Estimates, from a fitted model

Columns: ML-estimated incompressibility [gigapascals]; ML-estimated average atomic volume [Å³]
SnAs2 | 51, 23
Al4Sb2O9 | 102, 12.0
P3Os2 | 230, 14.5
PRb3 | 14.4, 41
Cs3Pd2Cl7 | 11.2, 34
Cr2SiSe4 | 41.8, 22
Ru5Co3F2 [Im-3m] | 217, 12.5
SrSe2 | 47.0, 28
SrNa2Sb2 | 26.8, 31
Ba3As2O6 | 52, 18.8
InYbO3 | 172, 13.3
Si0.84Ga0.16 | 87, 19.8
Cl2O5 | 10.7, 15.9
ordered Mg0.2Cd0.8Te | 40.0, 33
CaP | 58, 24
Cu2SiO4 | 96, 10.6
BaRu2 | 91, 21
YNi4 | 145, 13.9
Bi2S2.4Te0.6 | 38.8, 27
Ti3Si0.63Ge0.37C2 | 174, 12.1
SiMg4N4 [P63mc] | 138, 11.4
BaSi3H2O8 | 53, 12.5
KSrAsO4 | 57, 15.4
Tb0.1Dy0.9H2 [Fm-3m] | 84, 11.9
Fe5Ge2 | 139, 12.3
Co3Bi | 124, 14.1
PrV2Ge2 [I4/mmm] | 104, 18.1
CaGe2O4 | 90, 13.0
Zr0.2Ni0.8C0.99 [Fm-3m] | 217, 9.7
V1.12Hf1.88O4 [Fd-3m] | 176, 11.8
Sr3Cr2(GeO4)3 | 131, 12.6
Tb2Si4CN6 | 161, 11.7